In place of calculations or measurements, all entries below give a machine-learned model's estimate of what the named method would yield. Some random noise has been added.

The segregation energy (energy change on moving the dopant from inside the semiconductor to its most stable interface site) for an interstitial Li atom at the interface that Si(001) forms with Tl (remark: an idealized interface), according to ML-estimated DFT-r2SCAN, is -0.40 eV.
The ML-estimated DFT-r2SCAN data give the bulk-to-interface segregation energy for the P-on-Si substitution at the boundary between Si(110) and a film of TiAl2 (remark: an idealized interface) as about -1.09 eV.
Based on ML-estimated DFT-r2SCAN, the interface segregation energy (lowest-energy interface site minus semiconductor bulk site) for the B interstitial at the interface of Si(001) with an overlayer of Hf2Ni (remark: an idealized interface) is estimated at about -2.99 eV.
Result for Ag at an interstitial site where PtAl2 meets Ge(001) (remark: an idealized interface), ML-estimated DFT-r2SCAN level, segregation energy (minimum dopant energy over interface sites minus its energy within the semiconductor): -1.9 eV.
Our ML-estimated DFT-r2SCAN estimate of the segregation energy (energy change on moving the dopant from inside the semiconductor to its most stable interface site) for one S atom in an interstitial position at the Ge(001) face beneath a layer of a-TiZrO4 (remark: an idealized interface; a learned potential made the glass) is -2.0 eV.
The table lists the ML-estimated DFT-r2SCAN segregation energy for the Mn_i defect at an interface site in the a-Al0.6Si0.4O1.7/Si(001) stack (remark: an idealized interface; a learned potential made the glass) as 1.0 eV.
[ML-estimated DFT-r2SCAN] The dopant segregation energy (positive if the dopant prefers the semiconductor interior to every interface site) for one Zr atom in an interstitial position at the Si(001) face beneath a layer of Y (remark: an idealized interface) is about -2.2 eV.
In this work, the best-site segregation energy (interface minus semiconductor interior) for an interstitial Co atom at the boundary between Si(001) and a film of a-Al0.6Ti0.4O1.7 (remark: an idealized interface; a learned potential made the glass) at the ML-estimated DFT-r2SCAN level is -0.1 eV.
Using ML-estimated DFT-r2SCAN, we find that the energy of segregation (dopant at the optimal interface site minus dopant in the semiconductor) for an extra Zr atom between lattice sites placed at the IrSi (MnP type)-on-SiGe(110) interface (remark: an idealized interface) is -2.95 eV.
We consider the Cl_i defect at the plane of contact between LaRu2 and Ge(001) (remark: an idealized interface), for which the ML-estimated DFT-r2SCAN dopant segregation energy is -5.1 eV.
Within the ML-estimated DFT-r2SCAN approximation, the interface segregation energy for the V3Ge (relaxed from COD 1538974)/SiGe(110) heterointerface hosting the H interstitial (remark: an idealized interface) takes the value -1.7 eV.
Turning to an extra Pt atom between lattice sites at the Tl/Si(001) interface (remark: an idealized interface), the ML-estimated DFT-r2SCAN best-site segregation energy (interface minus semiconductor interior) amounts to -2.6 eV.
Entry for one Pd atom in an interstitial position at the interface of SiGe(001) with an overlayer of Yb (remark: an idealized interface): ML-estimated DFT-r2SCAN segregation energy per atom (most stable interface position minus a position inside the semiconductor) = -2.4 eV.
Estimated segregation energy (final minus initial energy as the dopant leaves the semiconductor interior for the best interface site) for substitutional Sb at the interface between W and Si(111) (remark: an idealized interface) (ML-estimated DFT-r2SCAN): -0.4 eV.
The ML-estimated DFT-r2SCAN segregation energy per atom (most stable interface position minus a position inside the semiconductor) for an interstitial Al atom at the buried interface of ScGe (CrB type)-covered Ge(111) (remark: an idealized interface) is -1.6 eV.
Evaluating the bulk-to-interface transfer energy (dopant energy at the best interface site minus that in the semiconductor) for substitutional Te on the Ge site at the interface of Ge(001) with an overlayer of Mo8P5 (remark: an idealized interface) with ML-estimated DFT-r2SCAN gives about -2.2 eV.
